Q: What does ML-DFT-r2SCAN give for Ti7WN8 (Fm-3m)?
A: The plasma frequency is 6.54 eV.

Task: estimate the ML-r2SCAN+rVV10 with HSE06 band edges result for a Nb4AlC3 (0001) contact to monoclinic Al2O3 (100) (remark: this method failed a lab check).
Answer: electron barrier 1.73 eV

Q: What does ML-DFT-HSE06 give for a (2 0 -1)-oriented Cs3GeSe3 surface (C2/c) (from the bulk band edges)?
A: The ionization energy is 3.63 eV.

Task: estimate the ML-HSE06 + spin-orbit coupling result for the Al0.625Ga0.375N/In0.0625Al0.875Ga0.0625N interface, pseudomorphic on AlN(0001) (remark: this method failed a lab check).
Answer: hole barrier from the first layer into the second 0.12 eV

Q: What does ML-DFT-r2SCAN give for Ba2NiIr3S8 (Ccc2)?
A: The shear modulus is 35.7 GPa.

Q: What does ML-r2SCAN on a learned potential's paths give for Al vacancy (V(Al)) diffusion in Sc8Al5Fe2 (Pmmn) (path: the easiest)?
A: The migration barrier is 1.33 eV.

Q: What does ML-DFT-r2SCAN give for melt-quenched amorphous HfZrSiOxNy (Hf:Zr:Si = 87:7:6, O:N = 40:60) (remark: a learned potential made the glass)?
A: The static dielectric constant is 25.1.

Task: estimate the ML-r2SCAN+rVV10 result for YO2I3 (P63/mmc).
Answer: hole mass 0.90 m_e

Task: estimate the ML-DFT-r2SCAN result for HfCdNi9P8O32 (P63).
Answer: static permittivity 9.1

Task: estimate the ML-r2SCAN+rVV10 result for Sr9Y2O12 (Cmmm).
Answer: mean electron mass 0.59 m_e

Task: estimate the ML-DFT-r2SCAN result for BeZnGe2As4 (I-4).
Answer: electronic permittivity by r2SCAN 12.2

Q: What does ML-DFT-HSE06 give for a (10-10)-oriented RbCl surface (P63/mmc) (from the bulk band edges)?
A: The ionization energy is 6.58 eV.

Q: What does ML-DFT-r2SCAN give for Tl2InPuO8 (Cmmm)?
A: The mean electron mass is 5.0 m_e.

Q: What does ML-r2SCAN+rVV10 with HSE06 band edges give for a NiGe (001) contact to Ag2SO4 (011) (remark: this method failed a lab check)?
A: The electron barrier is 1.06 eV.

Task: estimate the ML-DFT-r2SCAN result for a (1 1 3)-oriented Bi5Ir3Au2Se4S6 surface (Fmm2).
Answer: surface energy 0.53 J/m2

Q: What does ML-r2SCAN+U+rVV10 give for a (-1 1 1)-oriented Cu2VO3 surface (P1)?
A: The surface energy is 0.89 J/m2.